ZrSi(001)/La2Sn2O7(100) by ML-r2SCAN+rVV10 (remark: this method failed a lab check) => work of interfacial separation 2.5 J m-2
solid solution of potassium in nickel at a temperature of 450 K by ML-DFT-r2SCAN => GB segregation free energy -2.0 eV
tetragonal Tl3Np2OBr10 (space group I4/mmm, no. 139) by ML-r2SCAN+rVV10 => hole effective mass mh* 3.2 mₑ
rhombohedral KInO2 (space group R-3m, no. 166), Mg(In) by ML-r2SCAN with HSE06 band edges (remark: further charges may be stable) => (0/−) charge transition level above the VBM 1.2 eV